Values estimated by a neural network for real and hypothetical materials (not simulated directly):

ML-r²SCAN predicts that SSbTi2 [P63/mmc, no. 194] has a bare plasma frequency ωpl of 3.2 eV.
ML-r²SCAN gives Ga2MgYZn4 [P4/mmm, no. 123] a bare plasma frequency ωpl of 5.6 eV.
ML-r²SCAN predicts that Sr3Pd2Zn4 [Imm2] has a bare plasma frequency ωpl of 4.3 eV.
ML-r²SCAN gives Au2In7La3 [R-3m, no. 166] a bare plasma frequency ωpl of 3.6 eV.
ML-r²SCAN gives In6Ga2CoRh3 [P-6m2] a bare plasma frequency ωpl of 3.9 eV.
ML-r²SCAN, from the Fermi surface gives NaCu4Sb2 [R-3m] a direction-averaged plasma frequency of 4.4 eV.
ML-r²SCAN gives InTi3 [Pm-3n, no. 223] a bare plasma frequency ωpl of 2.3 eV.
ML-r²SCAN gives AlNiTi2 [P4/mmm, no. 123] a bare plasma frequency ωpl of 3.7 eV.
ML-r²SCAN predicts that As5La6P [C2/m, no. 12] has a bare plasma frequency ωpl of 0.6 eV.
ML-r²SCAN, from the Fermi surface gives MgCr2Zn6 [Immm] a direction-averaged plasma frequency of 3.3 eV.
ML-r²SCAN gives AuSnZnZr [Pmmm, no. 47] a bare plasma frequency ωpl of 5.0 eV.
ML-r²SCAN predicts that RuTi5 [Cmmm, no. 65] has a bare plasma frequency ωpl of 2.9 eV.
ML-r²SCAN predicts that In6N4Sr [P-6m2, no. 187] has a bare plasma frequency ωpl of 2.6 eV.
ML-r²SCAN gives LiOs4Ta3 [I41/amd, no. 141] a bare plasma frequency ωpl of 2.8 eV.
ML-r²SCAN predicts that Ge3LaV [P63/mmc, no. 194] has a bare plasma frequency ωpl of 0.9 eV.
ML-r²SCAN predicts that GaPd14Si [P4/mmm, no. 123] has a bare plasma frequency ωpl of 4.2 eV.